Neural-network predictions for possibly hypothetical materials (not calculations).

When Cs₂AuPO₄ (#12) is calculated with ML-r2SCAN meta-GGA, the κ_L (avg., isotopically pure, 300 K, r2SCAN-BTE) is 0.81 W/m·K.
We ran ML-r2SCAN meta-GGA on CuIn₅Te₄S₄ (#5) (temperature: 300) and found that its κ_L (avg., isotopically pure, 300 K, r2SCAN-BTE) is 3.15 W/m·K.
When LiGaTeS (#9) (temperature: 300) is calculated with ML-r2SCAN+rVV10, the κ_L (avg., isotopically pure, 300 K, r2SCAN-BTE) is 6.4 W/m·K.
We ran ML-r2SCAN meta-GGA on GaAlP2 (I-42d) (temperature: 300) and found that its κ_L (avg., isotopically pure, 300 K, r2SCAN-BTE) is 49 W/m·K.
When HgInLaSe₄ (mercury indium lanthanum selenide) (#82) is calculated with ML-r2SCAN+rVV10, the κ_L (avg., isotopically pure, 300 K, r2SCAN-BTE) is 0.69 W/m·K.
When Cd₄TeSe₂S (#160) (temperature: 300) is calculated with ML-r2SCAN meta-GGA, the κ_L (avg., isotopically pure, 300 K, r2SCAN-BTE) is 4.0 W/m·K.
We ran ML-r2SCAN meta-GGA on Rb2Zn2ThSeS4 (P1) and found that its κ_L (avg., isotopically pure, 300 K, r2SCAN-BTE) is 0.90 W/m·K.
When Be₃PtS₄ (beryllium platinum sulfide) (#64) (temperature: 300) is calculated with ML-r2SCAN+rVV10, the κ_L (avg., isotopically pure, 300 K, r2SCAN-BTE) is 36 W/m·K.
We ran ML-r2SCAN+rVV10 on Tm₆Se₂S₄O₃ (#11) (temperature: 300) and found that its κ_L (avg., isotopically pure, 300 K, r2SCAN-BTE) is 3.05 W/m·K.
We ran ML-r2SCAN+rVV10 on Cs₂ZnTiS₄ (cesium zinc titanium sulfide) (#70) and found that its κ_L (avg., isotopically pure, 300 K, r2SCAN-BTE) is 0.87 W/m·K.
We ran ML-r2SCAN meta-GGA on Be₂SnTiN₄ (beryllium tin titanium nitride) (#31) and found that its κ_L (avg., isotopically pure, 300 K, r2SCAN-BTE) is 18.1 W/m·K.
We ran ML-r2SCAN meta-GGA on BaAsP (C2) (at 300 K) and found that its phonon thermal conductivity of the isotopically pure crystal is 1.66 W/m·K.
When Ba₂AmSnO₆ (barium americium tin oxide) (#225) (temperature: 300) is calculated with ML-r2SCAN meta-GGA, the κ_L (avg., isotopically pure, 300 K, r2SCAN-BTE) is 3.9 W/m·K.
When BaNb2MoO6 (Cmcm) is calculated with ML-r2SCAN meta-GGA, the κ_L (avg., isotopically pure, 300 K, r2SCAN-BTE) is 14.0 W/m·K.
When Pb9O4Br10 (P4/n) (at 300 K) is calculated with ML-r2SCAN meta-GGA, the phonon thermal conductivity of the isotopically pure crystal is 0.46 W/m·K.
We ran ML-r2SCAN meta-GGA on double perovskite Ca₂ScSbO₆ and found that its κ_L (avg., isotopically pure, 300 K, r2SCAN-BTE) is 6.6 W/m·K.
When BaSe (P63mc) is calculated with ML-r2SCAN+rVV10, the κ_L (avg., isotopically pure, 300 K, r2SCAN-BTE) is 4.5 W/m·K.
We ran ML-r2SCAN meta-GGA on Ce₄Se₃SF₄ (#216) (at 300 K) and found that its phonon thermal conductivity of the isotopically pure crystal is 2.57 W/m·K.
We ran ML-r2SCAN meta-GGA on NaSc₂AsS₂ (#166) (at 300 K) and found that its phonon thermal conductivity of the isotopically pure crystal is 5.7 W/m·K.
When V₃MoO₇ (vanadium molybdenum oxide) (#63) is calculated with ML-r2SCAN meta-GGA, the κ_L (avg., isotopically pure, 300 K, r2SCAN-BTE) is 8.9 W/m·K.
When HfZrTiN4 (Cmcm) is calculated with ML-r2SCAN meta-GGA, the κ_L (avg., isotopically pure, 300 K, r2SCAN-BTE) is 10.6 W/m·K.
We ran ML-r2SCAN+rVV10 on Ca₃SrSe₄ (calcium strontium selenide) (#215) (at 300 K) and found that its phonon thermal conductivity of the isotopically pure crystal is 4.1 W/m·K.
When CsNiBr₃ (cesium nickel bromide) (#194) (at 300 K) is calculated with ML-r2SCAN+U, the phonon thermal conductivity of the isotopically pure crystal is 1.08 W/m·K.
When Cs2CdO2 (Pbcn) is calculated with ML-r2SCAN meta-GGA, the κ_L (avg., isotopically pure, 300 K, r2SCAN-BTE) is 0.86 W/m·K.